Surrogate-model predictions for materials that may not exist

With ML-r²SCAN, we obtain for crystalline IrZn on HfSiO4 (remark: a learned potential made the glass) a unrelaxed work of separation of 1.0 J/m².